These calculated values have been blurred a little, so none is exact

| Formula | Space group | System | Theory | Remark | Result |
|---|---|---|---|---|---|
| Si2N2O | Cmc21 | O on N's site next to a vacancy of N | approximate HSE | v_N(0) can rearrange into a lower defect; v_N can rearrange into a lower defect | pairing energy (EF at midgap, positive if bound) 1.63 eV |
| HfO2 | Pca21 | Ta on Hf's site next to interstitial H | approximate HSE | - | pairing energy ((Ta_Hf-H_i)^{2+} formed from Ta_Hf^{+} + H_i^{+}, positive if bound) -0.51 eV |
| bixbyite In2O3 | Ia-3 | Sn on In's site next to Zr on In's site | approximate HSE | - | pairing energy (EF at the CBM, positive if bound) -0.13 eV |
| β-Ga2O3 | C2/m, no. 12 | (Fe_Ga–Al_Ga) defect complex | approximate HSE | - | pairing energy ((Al_Ga-Fe_Ga)^{0} formed from Al_Ga^{0} + Fe_Ga^{0}, positive if bound) 0.07 eV |
| θ-Al2O3 | - | (V_Al–Si_Al) defect complex | approximate HSE | the host may rearrange around Si_Al–v_Al(0) | pairing energy ((Si_Al-V_Al)^{0} formed from Si_Al^{+} + V_Al^{-}, positive if bound) 0.48 eV |
| α-quartz SiO2 | P3221 | Hf on Si's site next to interstitial F | approximate HSE | the host may rearrange around Hf_Si–F_i(0); Hf_Si–F_i can rearrange into a lower defect; F_i can rearrange into a lower defect | pairing energy (neutral defects, positive if bound) 0.89 eV |
| alpha-GaN | - | (C_Ga–C_Ga) defect complex | approximate HSE | - | pairing energy ((C_Ga-C_Ga)^{+} formed from C_Ga^{+} + C_Ga^{+} + e⁻, positive if bound) 1.55 eV |
| 2H-Se2W | P63/mmc, no. 194 | (H_i–Cl_Se) defect complex | approximate HSE | - | pairing energy ((Cl_Se-H_i)^{-} formed from Cl_Se^{0} + H_i^{0} + e⁻, positive if bound) 0.94 eV |
| zincblende InP | - | (Si_In–N_P) defect complex | approximate HSE | - | pairing energy (neutral defects, positive if bound) -0.23 eV |
| wurtzite AlN | P63mc | Ga on Al's site next to Li on Al's site | approximate HSE | - | pairing energy ((Ga_Al-Li_Al)^{+} formed from Ga_Al^{0} + Li_Al^{+}, positive if bound) -0.21 eV |
| cubic diamond (C) | - | (C_i–Sn_C) defect complex | approximate HSE | Sn_C–C_i(-2) may not be converged | pairing energy ((Sn_C-C_i)^{2-} formed from Sn_C^{0} + C_i^{2-}, positive if bound) 3.6 eV |
| α-OSn | P4/nmm, no. 129 | (Na_Sn–Ga_Sn) defect complex | approximate HSE | - | pairing energy ((Ga_Sn-Na_Sn)^{2-} formed from Ga_Sn^{-} + Na_Sn^{-}, positive if bound) -0.01 eV |
| zincblende AsGa | F-43m, no. 216 | (V_Ga–N_As) defect complex | approximate HSE | v_Ga can rearrange into a lower defect | pairing energy ((N_As-V_Ga)^{-} formed from N_As^{0} + V_Ga^{-}, positive if bound) 0.37 eV |
| rhombohedral LaAlO3 | R-3c | vacancy of O next to a vacancy of O | approximate HSE | - | pairing energy (EF at the CBM, positive if bound) 0.61 eV |
| 2H-MoS2 | - | (Se_S–N_S) defect complex | approximate HSE | - | pairing energy (neutral defects, positive if bound) 0.03 eV |
| 4H-SiC | P63mc | interstitial F next to interstitial F | approximate HSE | - | pairing energy ((F_i-F_i)^{0} formed from F_i^{-} + F_i^{+}, positive if bound) 1.75 eV |
| monoclinic ZrO2 | P21/c | N on O's site next to Nb on Zr's site | approximate HSE | - | pairing energy (neutral defects, positive if bound) 2.41 eV |
| cuprite (Cu2O) | - | (H_i–Cl_O) defect complex | approximate HSE | - | pairing energy ((Cl_O-H_i)^{+} formed from Cl_O^{+} + H_i^{0}, positive if bound) 0.33 eV |
| GaInO4Zn | P2/m, no. 10 | (O_i–Sn_Ga) defect complex, an ordered alloy | approximate HSE | - | pairing energy (neutral defects, positive if bound) 0.97 eV |
| BN | F-43m | C on B's site next to interstitial H | approximate HSE | - | pairing energy ((C_B-H_i)^{+} formed from C_B^{+} + H_i^{0}, positive if bound) 1.75 eV |
| HfO4Zr | Pc, no. 7 | (Y_Hf–Mg_Hf) defect complex, an ordered alloy | approximate HSE | Mg_Hf–Y_Hf(-3) can rearrange into a lower defect; Mg_Hf–Y_Hf can rearrange into a lower defect | pairing energy ((Mg_Hf-Y_Hf)^{3-} formed from Mg_Hf^{2-} + Y_Hf^{-}, positive if bound) -0.31 eV |
| diamond cubic Si | Fd-3m | B on Si's site next to Bi on Si's site | approximate HSE | - | pairing energy (EF at midgap, positive if bound) 0.26 eV |
| ZrSiO4 | I41/amd | Y on Zr's site next to Y on Zr's site | approximate HSE | - | pairing energy ((Y_Zr-Y_Zr)^{2-} formed from Y_Zr^{-} + Y_Zr^{-}, positive if bound) -0.38 eV |
| cubic SeZn | - | (H_i–In_Zn) defect complex | approximate HSE | - | pairing energy ((In_Zn-H_i)^{0} formed from In_Zn^{+} + H_i^{-}, positive if bound) 1.11 eV |